Hf2Ta6VFe6Mo6 [P4/mmm] was studied in ML-r²SCAN, where its shear modulus equals 85 GPa.
Zn on Mg's site in MgCdTe2 [P-4m2] was studied in ML-HSE (remark: further charges may be stable), where its transition level above valence band (+1/0) equals 0.01 eV.
Within ML-r2SCAN+rVV10, Nb(NH3)3F5 [P21/c] (remark: without LO-TO splitting) is found to have a top optical phonon of 3590 cm⁻¹.
Within ML-r²SCAN, CaFeHg₆Ru₈O₂₄ [C2/m, #12] is found to have a shear modulus of 55 GPa.
(Sc,Sn)Ox-inserted amorphous SiO₂/HfO₂ (inserted cations: 75% Sc, 25% Sn) was studied in ML-r²SCAN (remark: a learned potential made the glass; this method failed a lab check; the HfO2 is largely crystalline), where its threshold shift equals -0.148 V.
Within ML-r2SCAN+rVV10, the (102) surface of ZrRhTe [Pnma] is found to have a surface energy of 1.11 J/m².
Within ML-r2SCAN+D4, Ca₄AsS₂Cl [I4/mmm, #139] is found to have a bulk modulus of 52 GPa.
Within ML-r2SCAN with HSE06's shift, a-TaSiSe (atomic ratio Ta:Si:Se = 29:34:37) (remark: a learned potential made the glass; this method failed a lab check) is found to have a predicted Tauc gap of 1.99 eV.